formula	space group	system	theory	formation energy E$_f$ [eV]
Mg2Mn5Ga	Pbam	neutral Mg vacancy, Mg-rich	ML-DFT (r2SCAN)	1.40
RhGe$_4$	P3$_1$21, no. 152	neutral germanium vacancy (VGe), Ge-rich chemical potentials	ML-DFT (r2SCAN)	0.60